According to ML-r2SCAN+U, Mg(TiO)2(PO4)2 (P2_1/c, no. 14) has a band-gap shift per unit pressure of 10 meV/GPa.
According to ML-r²SCAN, the (201) surface of NaBaAlTeO6 (P4/nmm) (from the bulk band edges) has an electron affinity (EA) of 3.50 eV.
According to ML-r²SCAN, Y2Al3Ge2 (C2/m) has a reflectance at a wavelength of 550 nm of 57.5 %.
At the ML-r2SCAN with HSE06 band edges level, interstitial Cu in SrZn2O3 (Immm) (in the growth that favours it most) (remark: further charges may be stable) shows a formation energy (charge +1, Fermi level at VBM) of 0.50 eV.
At the ML-r2SCAN+rVV10 level, Rb6GaSb3 (P2_1/m, no. 11) shows an energy separation to the next conduction band of 0.40 eV.
According to ML-r²SCAN, TiTaSb (I4/mmm, no. 139) has an elastic tensor component C66 of 115.2 GPa.
At the ML-r²SCAN level, PdAu2Sb6 (P-31m, no. 162) shows a reflectance at a wavelength of 633 nm of 70.6 %.
At the ML-r²SCAN level, LaY2Pt4 (Immm) shows an elastic tensor component C44 of 22.2 GPa.
At the ML-r2SCAN shifted to the HSE06 gap level, K2AlAcO4 (P2/m) shows a direct absorption onset at α = 1 μm⁻¹ of 4.71 eV.
At the ML-r2SCAN+rVV10 shifted to the HSE06 gap level, Sr3Bi2Te2S4 (R-3m, no. 166) shows an index of refraction for c-polarized light (589 nm) of 3.35.
According to ML-r2SCAN+U and HSE06, HgCoRhF6 (P312) has a max. coupling kt² of 0.17 %.
At the ML-r²SCAN level, RhPd4Al (P42/mcm) shows a hyperbolic window width of 0.000 eV.
According to ML-r²SCAN, HfMnCo6 (P4/mmm, no. 123) has a minimum unscreened plasma energy over polarizations of 3.48 eV.
According to ML-r2SCAN+U, Na2LiPuCl6 (R3, no. 146) has a m_e* in the ab plane of 32 m0.
According to ML-r²SCAN, Y3Pd2Sn4 (C2/m, no. 12) has an unscreened plasma energy of the conduction electrons of 2.97 eV.
At the ML-r²SCAN level, LaRuCu (Imma, no. 74) shows an absorptive part of the interband relative permittivity at 1 eV of 39.7.